Surrogate-model predictions

Compound	Method	Remark	Work of separation W_sep [J/m^2]
cubic Ir₃Ge₇(100) deposited on cubic ScSe(100)	surrogate r2SCAN+rVV10	-	1.73
cubic ZrIr₃(100) deposited on cubic RuSe₂(100)	surrogate r2SCAN+rVV10	this method failed a lab check: work of separation	2.7
Fd-3m PrMg2(111) on Pmc21 AlGaN2(010) [wurtzite (10-10)]	surrogate r2SCAN+rVV10	this method failed a lab check: work of separation	2.64
B2 TmTl(111) deposited on zircon TbVO₄(110)	surrogate r2SCAN+rVV10	this method failed a lab check: work of separation	2.01